Ge₁₇Se₂ (P3̄m1, #164), Seᵢ migration, ion charge: 3, path: the easiest
functional: ML-r2SCAN+rVV10 on a learned potential's paths
migration energy ΔEm: 0.62 eV

ZnMn₂SnO₆ (R3, #146), migration of the oxygen vacancy, ion charge: -2, path: the easiest
functional: ML-r2SCAN on a learned potential's paths
migration energy ΔEm: 0.98 eV

AlBO₃ (P2₁/c, #14), migration of the aluminum vacancy, ion charge: 2, path: the easiest
functional: ML-r2SCAN on a learned potential's paths
migration energy ΔEm: 2.27 eV

KScO₂ (Pna2₁, #33), migration of the potassium vacancy, ion charge: 3, path: the easiest
functional: ML-HSE06 on a learned potential's paths
migration energy ΔEm: 0.52 eV

CaZnSe2 (P-4m2), Se migration by the interstitial mechanism, path: the easiest
functional: ML-r2SCAN+rVV10 on a learned potential's paths
migration energy ΔEm: 0.38 eV

Rb3As9P2 (Pbcn), P migration by the vacancy mechanism, charge: -3, path: the easiest
functional: ML-HSE06 on a learned potential's paths
migration energy ΔEm: 0.91 eV

La₂Si₂O₇ (C2/m, #12), migration of the lanthanum vacancy, ion charge: 3, path: the easiest
functional: ML-r2SCAN on a learned potential's paths
migration energy ΔEm: 1.43 eV

Y4C3 (I-43d), Y migration by the vacancy mechanism, charge: 3, path: the easiest
functional: ML-r2SCAN on a learned potential's paths
migration energy ΔEm: 0.81 eV

Sc3InN4 (Cm), N migration by the vacancy mechanism, charge: -3, path: the easiest
functional: ML-HSE06 on a learned potential's paths
migration energy ΔEm: 1.83 eV

CuGa2RhS5 (Pm), Cu migration by the vacancy mechanism, charge: 2, path: the easiest
functional: ML-r2SCAN+rVV10 on a learned potential's paths
migration energy ΔEm: 1.12 eV

Ni₂Ti₇O₁₆ (R3̄, #148), migration of the nickel vacancy, ion charge: 2, path: the easiest
functional: ML-r2SCAN on a learned potential's paths
migration energy ΔEm: 1.76 eV

RaSc₂O₄ (Cmcm, #63), Oᵢ migration, ion charge: -2, path: the easiest
functional: ML-HSE06 on a learned potential's paths
migration energy ΔEm: 0.50 eV

K10Zn5Hg3Se14 (C2221), Se migration by the vacancy mechanism, charge: -2, path: the easiest
functional: ML-HSE06 on a learned potential's paths
migration energy ΔEm: 0.78 eV

Sr₂MgTeO₆ (R3̄, #148), migration of the strontium vacancy, ion charge: 3, path: the easiest
functional: ML-HSE06 on a learned potential's paths
migration energy ΔEm: 2.75 eV

CoSb3(PO4)6 (P1), P migration by the vacancy mechanism, charge: 2, path: the easiest
functional: ML-r2SCAN+U on a learned potential's paths
migration energy ΔEm: 2.36 eV

Zr₃AlC₄ (Immm, #71), migration of the carbon vacancy, path: the easiest
functional: ML-r2SCAN on a learned potential's paths
migration energy ΔEm: 2.05 eV

melilite-type Sr₂CoGe₂O₇, Srᵢ migration, ion charge: 2, path: the easiest
functional: ML-HSE06 on a learned potential's paths
migration energy ΔEm: 0.67 eV

BiFeOTe₂ (P1, #1), migration of the oxygen vacancy, path: the easiest
functional: ML-r2SCAN on a learned potential's paths
migration energy ΔEm: 0.88 eV

Sn₂Te₃ (R3̄, #148), Teᵢ migration, path: the easiest
functional: ML-r2SCAN on a learned potential's paths
migration energy ΔEm: 0.44 eV

Pt (Fm-3m), Pt migration by the vacancy mechanism, path: the easiest
functional: ML-r2SCAN on a learned potential's paths
migration energy ΔEm: 1.27 eV

LaScO3 (P21/c), O migration by the vacancy mechanism, charge: -2, path: the easiest
functional: ML-r2SCAN on a learned potential's paths
migration energy ΔEm: 0.48 eV

CuMn₃O₄ (C2/m, #12), Mnᵢ migration, ion charge: 2, path: the easiest
functional: ML-HSE06 on a learned potential's paths
migration energy ΔEm: 0.92 eV

Zn₂PN₃ (Cc, #9), Pᵢ migration, ion charge: 3, path: the easiest
functional: ML-r2SCAN on a learned potential's paths
migration energy ΔEm: 0.95 eV

Ca(OH)I·4H₂O (P1̄, #2), migration of the hydrogen vacancy, ion charge: 2, path: the easiest
functional: ML-HSE06 on a learned potential's paths
migration energy ΔEm: 0.41 eV

SrYAgS3 (C2/m), Ag migration by the vacancy mechanism, charge: 2, path: the easiest
functional: ML-HSE06 on a learned potential's paths
migration energy ΔEm: 0.75 eV

Sb₂S₃ (R3̄m, #166), migration of the sulfur vacancy, ion charge: -2, path: the easiest
functional: ML-r2SCAN+rVV10 on a learned potential's paths
migration energy ΔEm: 0.61 eV

Zn3Co4Al (P4/mmm), Co migration by the interstitial mechanism, path: the easiest
functional: ML-r2SCAN on a learned potential's paths
migration energy ΔEm: 0.44 eV

ThGeSe₃ (P2₁/m, #11), migration of the thorium vacancy, ion charge: 2, path: the easiest
functional: ML-r2SCAN+rVV10 on a learned potential's paths
migration energy ΔEm: 1.46 eV

TaV₂Fe₃ (P4/mmm, #123), migration of the vanadium vacancy, path: the easiest
functional: ML-r2SCAN on a learned potential's paths
migration energy ΔEm: 1.20 eV

Mg₆PdO₈ (Fm3̄m, #225), migration of the magnesium vacancy, ion charge: 2, path: the easiest
functional: ML-r2SCAN on a learned potential's paths
migration energy ΔEm: 0.90 eV

MgNiPdO4 (P2/m), O migration by the vacancy mechanism, charge: -2, path: the easiest
functional: ML-HSE06 on a learned potential's paths
migration energy ΔEm: 1.42 eV